Properties predicted by machine learning for materials that may not exist

With ML-r2SCAN+rVV10, we obtain for a neutral Ge vacancy in ScGeTe3 (P-31m) (Ge-rich) a defect formation energy of 1.9 eV.

Calculations on the V_S^{×} defect in orthorhombic Rb4SiSn13S21 (Pnnm, #58) (S-rich) with ML-DFT-r2SCAN yield a defect formation energy of 1.3 eV.